# Learned estimates of DFT results for real and hypothetical materials

a-Bi–Ge (69 at.% Bi and 31 at.% Ge) | ML-r2SCAN+rVV10 (remark: a learned potential made the glass) | ρ: 7.3 g/cm3